Formula & Functional & Remark & Energy of formation ΔE$_{f}$ [eV per atom] \\
\hline
amorphous Ta88Hf12 oxide & ML-r2SCAN+rVV10 & a learned potential made the glass & -3.10 \\
amorphous Si$_{0.52}$Zr$_{0.33}$Pb$_{0.15}$O$_{1.85}$ & ML-r2SCAN+rVV10 & a learned potential made the glass & -3.03 \\
amorphous aluminum lanthanum yttrium oxynitride (La/(Al+La+Y) = 0.43, Y/(Al+La+Y) = 0.1, N/(N+O) = 0.39) & ML-r2SCAN+rVV10 & a learned potential made the glass & -2.67 \\
amorphous Sn$_{0.78}$Ga$_{0.19}$Si$_{0.03}$O$_{1.9}$ & ML-r2SCAN+rVV10 & a learned potential made the glass & -1.81 \\
amorphous In$_{0.21}$Ge$_{0.48}$Te$_{0.25}$S$_{0.06}$ & ML-r2SCAN+rVV10 & a learned potential made the glass & -0.04 \\
amorphous hafnium gallium silicon oxynitride (Ga/(Hf+Ga+Si) = 0.26, Si/(Hf+Ga+Si) = 0.1, N/(N+O) = 0.06) & ML-r2SCAN+rVV10 & a learned potential made the glass & -3.14 \\
amorphous Mg$_{0.38}$In$_{0.34}$Ga$_{0.28}$O$_{1.31}$ & ML-r2SCAN+rVV10 & a learned potential made the glass & -2.20 \\
amorphous B$_{0.45}$Al$_{0.29}$Ca$_{0.26}$O$_{1.37}$ & ML-r2SCAN+rVV10 & a learned potential made the glass & -3.00 \\
amorphous silicon calcium boron oxynitride (Ca/(Si+Ca+B) = 0.28, B/(Si+Ca+B) = 0.1, N/(N+O) = 0.2) & ML-r2SCAN+rVV10 & a learned potential made the glass & -2.65 \\
amorphous Cu42Zr58 & ML-r²SCAN & a learned potential made the glass & -0.03 \\
W$_{0.78}$Au$_{0.22}$ glass (density 2.791 g/cm³) & ML-r2SCAN+rVV10 & a learned potential made the glass & 0.57 \\
amorphous In$_{0.6}$Mg$_{0.23}$Ga$_{0.13}$Sn$_{0.04}$O$_{1.405}$ & ML-r2SCAN+rVV10 & a learned potential made the glass & -2.02 \\
amorphous Zr$_{0.15}$Si$_{0.75}$B$_{0.1}$ (density 2.364 g/cm³) & ML-r2SCAN+rVV10 & a learned potential made the glass & 0.09 \\
amorphous Fe57Ga32Cr11 & ML-r²SCAN & a learned potential made the glass & 0.10 \\
amorphous Si$_{0.39}$Al$_{0.35}$Zr$_{0.26}$O$_{1.825}$ & ML-r2SCAN+rVV10 & a learned potential made the glass & -3.20 \\
amorphous B45Al42Si13 oxide & ML-r2SCAN+rVV10 & a learned potential made the glass & -2.84 \\